# Machine-learning estimates (not simulated directly)

## C8H4F3N (space group P21/c, monoclinic), substitutional S impurity at the F site
ML-r2SCAN+rVV10 with HSE06 band edges results
remark: further charges may be stable
E(0/-) - E_VBM: 2.72 eV

## Ca2BiF (space group P21/c, monoclinic), substitutional Mg impurity at the Bi site
ML-r2SCAN+rVV10 with HSE06 band edges results
remark: further charges may be stable
E(0/-) - E_VBM: 0.85 eV

## Cs2PaOBr5 (space group I4mm), Te on Br's site
ML-DD-RSH-CAM results
remark: further charges may be stable
E(0/-) - E_VBM: 3.45 eV

## SrMg2Bi2 (space group P-3m1, trigonal), substitutional Li impurity at the Mg site
ML-HSE06 results
remark: further charges may be stable
E(0/-) - E_VBM: 0.01 eV

## GaAlSb2 (space group R3m, rhombohedral), substitutional Pd impurity at the Ga site
ML-r2SCAN+rVV10 with HSE06 band edges results
remark: further charges may be stable
E(0/-) - E_VBM: 0.28 eV

## CsTi2Si2Bi2BO13 (space group C2/c), Ni on Si's site
ML-DD-RSH-CAM results
remark: further charges may be stable
E(0/-) - E_VBM: 1.43 eV

## AgCrCdSiSe4 (space group I-4, tetragonal), substitutional Sc impurity at the Se site
ML-r2SCAN with HSE06 band edges results
remark: further charges may be stable
E(0/-) - E_VBM: 1.03 eV

## Rb4Sc3Sb3Se8 (space group P-3m1), Se vacancy
ML-r2SCAN+rVV10 with HSE06 band edges results
remark: further charges may be stable
E(0/-) - E_VBM: 0.85 eV

## Ag2B2Te3Se (space group C2, monoclinic), Se monovacancy
ML-DD-RSH-CAM results
remark: further charges may be stable
E(0/-) - E_VBM: 1.03 eV

## Dy4GaSbC3S11 (space group C2, monoclinic), substitutional Bi impurity at the Dy site
ML-HSE06 results
remark: further charges may be stable; 4f levels left out
E(0/-) - E_VBM: 1.91 eV

## Ba4Nb2TeO12 (space group R3m, rhombohedral), substitutional Fe impurity at the Nb site
ML-r2SCAN with HSE06 band edges results
remark: further charges may be stable
E(0/-) - E_VBM: 1.25 eV

## Ba3As14 (space group P21/c, monoclinic), interstitial As
ML-HSE06 results
remark: further charges may be stable
E(0/-) - E_VBM: 1.03 eV

## HgGa4As4Se (space group R3m, rhombohedral), substitutional Mg impurity at the Ga site
ML-r2SCAN+rVV10 with HSE06 band edges results
remark: further charges may be stable
E(0/-) - E_VBM: 0.00 eV

## AgCdAlTe3 (space group Cm, monoclinic), substitutional Pu impurity at the Al site
ML-r2SCAN+rVV10 with HSE06 band edges results
remark: further charges may be stable
E(0/-) - E_VBM: 0.54 eV

## chalcopyrite Ga2SbAs, substitutional Ge impurity at the Sb site
ML-r2SCAN+rVV10 with HSE06 band edges results
remark: further charges may be stable
E(0/-) - E_VBM: 0.00 eV

## Cs3K2NpO6 (space group C2/m, monoclinic), substitutional Sr impurity at the K site
ML-HSE06 results
remark: further charges may be stable
E(0/-) - E_VBM: 3.37 eV